Surrogate-model predictions

1. rhombohedral AgScO2(01-12)/cubic SiC2N4(100): estimated r²SCAN+rVV10 work of separation 0.9 J/m^2
2. cubic ScSe(100)/cubic Ir(111): estimated r²SCAN+rVV10 work of separation 2.99 J/m^2
3. SiO2(101) (P41212)/orthorhombic PbO(100): estimated r²SCAN+rVV10 work of separation 0.88 J/m^2
4. cubic PtIn2(111)/cubic TiC(100): estimated r²SCAN+rVV10 work of separation 1.32 J/m^2
5. orthorhombic W2C(101)/cubic SrF2(110): estimated r²SCAN+rVV10 (remark: this method failed a lab check: work of separation) work of separation 1.25 J/m^2
6. orthorhombic ZnSiN2(010)/rhombohedral TeO3(01-12): estimated r²SCAN+rVV10 work of separation 3.23 J/m^2
7. interface between Ru(0001) and TiO2(101) (anatase type): estimated r²SCAN+rVV10 (remark: this method failed a lab check: a work of adhesion's change between two substrates) work of separation 1.35 J/m^2
8. cubic Th(100)/orthorhombic FeP2(101): estimated r²SCAN+rVV10 (remark: this method failed a lab check: work of separation) work of separation 3.54 J/m^2
9. cubic LaNi2(100)/cubic K(100): estimated r²SCAN+rVV10 work of separation 0.75 J/m^2
10. Cmcm ZrGe2(010) on I4/m Nb5Te4(110): estimated r²SCAN+rVV10 work of separation 1.49 J/m^2
11. cubic Pt(100)/monoclinic Y2MoO6(100): estimated r²SCAN+rVV10 (remark: this method failed a lab check: work of separation) work of separation 1.66 J/m^2
12. trigonal Ta2C(0001)/cubic NdCd(111): estimated r²SCAN+rVV10 work of separation 3.2 J/m^2
13. cubic ZrRh3(100)/hexagonal V2GaC(0001): estimated r²SCAN+rVV10 work of separation 5.6 J/m^2
14. rhombohedral ZnSnF6(11-20)/rhombohedral NaScO2(0001): estimated r²SCAN+rVV10 work of separation 0.79 J/m^2
15. rhombohedral AgInO2(01-12)/cubic SiC2N4(100): estimated r²SCAN+rVV10 work of separation 0.93 J/m^2
16. cubic Fe4N(110)/monoclinic BiO2(100): estimated r²SCAN+rVV10 (remark: this method failed a lab check: work of separation) work of separation 2.77 J/m^2
17. rhombohedral B6O(01-12)/orthorhombic CdP2(010): estimated r²SCAN+rVV10 work of separation 1.65 J/m^2
18. cubic Cu3Au(111)/tetragonal TiH2(101): estimated r²SCAN+rVV10 work of separation 2.13 J/m^2
19. interface between Ca(001) and orthorhombic perovskite-structured LaInO3(001): estimated r²SCAN+rVV10 (remark: this method failed a lab check: a work of adhesion's change between two substrates) work of separation 2.4 J/m^2
20. tetragonal Pa(110)/cubic CuBr(110): estimated r²SCAN+rVV10 (remark: this method failed a lab check: work of separation) work of separation 2.13 J/m^2
21. hexagonal Tb(10-10)/rhombohedral InBO3(10-14): estimated r²SCAN+rVV10 (remark: this method failed a lab check: work of separation) work of separation 3.14 J/m^2
22. Pnma Cr3C2(001) on P-4m2 InGaAs2(100) [zincblende (110)]: estimated r²SCAN+rVV10 (remark: this method failed a lab check: work of separation) work of separation 2.49 J/m^2
23. cubic CdSe(100)/cubic Li2O(111): estimated r²SCAN+rVV10 work of separation 0.46 J/m^2
24. orthorhombic Ru2Si(010)/tetragonal Hf3Te2(001): estimated r²SCAN+rVV10 work of separation 1.19 J/m^2
25. In(101) on C(001) (diamond structure): estimated r²SCAN+rVV10 (remark: this method failed its lab check) work of separation 1.62 J/m^2
26. rhombohedral CuInO2(11-20)/tetragonal PbClF(001): estimated r²SCAN+rVV10 work of separation 0.45 J/m^2
27. cubic ThSe(100)/cubic HoTl(100): estimated r²SCAN+rVV10 work of separation 1.55 J/m^2
28. Fd-3m Lu2Ti2O7(100) on F-43m BeSe(100): estimated r²SCAN+rVV10 work of separation 1.21 J/m^2
29. tetragonal Cr5B3(112)/hexagonal YSi2(10-10): estimated r²SCAN+rVV10 work of separation 3.72 J/m^2
30. P4/nmm BiOCl(001) on Pm-3m RbAu(110): estimated r²SCAN+rVV10 work of separation 0.33 J/m^2
31. tetragonal ZrH2(101)/tetragonal GeO2(110): estimated r²SCAN+rVV10 (remark: this method failed a lab check: work of separation) work of separation 2.01 J/m^2
32. orthorhombic SiSe2(110)/cubic ZrOS(100): estimated r²SCAN+rVV10 work of separation 0.61 J/m^2